Machine-learning estimates, not calculations

C migration by the vacancy mechanism in BeO [P63mc] (wurtzite, on O's site, paired with a vacancy of O, charge +2) was studied in estimated r2SCAN, where its migration barrier equals 2.76 eV. Interstitial Mn (Mn$_{\mathrm{i}}$) diffusion in β-gallium(III) oxide [C2/m] (charge state 0) was studied in ML-HSE06, where its migration barrier equals 0.12 eV. Within ML-r2SCAN, Se migration by the interstitial mechanism in GeO2 [P42/mnm] (rutile, charge +2) is found to have a migration barrier of 1.2 eV. Interstitial Sn (Sn$_{\mathrm{i}}$) diffusion in bulk 2H-tungsten diselenide [P6$_{3}$/mmc] (charge state +2) was studied in ML-r2SCAN, where its migration barrier equals 1.55 eV. Within ML-estimated HSE06, the Sr–vacancy pair moving on the Zn sublattice in zinc blende ZnS [F$\bar{4}$3m] (charge state -2) is found to have a migration barrier of 1.87 eV. Within ML-predicted HSE06, W migration by the vacancy mechanism in Al2O3 [R-3c] (corundum, on Al's site, paired with a vacancy of Al, charge -2) is found to have a migration barrier of 2.96 eV. Within estimated HSE06, the Nb–vacancy pair moving on the Mg sublattice in rock salt magnesium oxide [Fm$\bar{3}$m] (charge state +1) is found to have a migration barrier of 3.52 eV. In migration by the interstitial mechanism in ZnO [P63mc] (wurtzite, charge +3) was studied in estimated HSE06, where its migration barrier equals 1.13 eV. N migration by the interstitial mechanism in Y3Al5O12 [Ia-3d] (garnet, charge +1) was studied in ML-r2SCAN, where its migration barrier equals 1.23 eV. Ga migration by the interstitial mechanism in Si2N2O [Cmc21] (orthorhombic, charge 0) was studied in ML-estimated r2SCAN, where its migration barrier equals 0.67 eV. Interstitial Si (Si$_{\mathrm{i}}$) diffusion in zinc blende boron arsenide [F$\bar{4}$3m] (charge state 0) was studied in ML-predicted HSE06, where its migration barrier equals 1.3 eV. Within surrogate r2SCAN, Pd migration by the interstitial mechanism in TiO2 [P42/mnm] (rutile, charge +3) is found to have a migration barrier of 0.86 eV.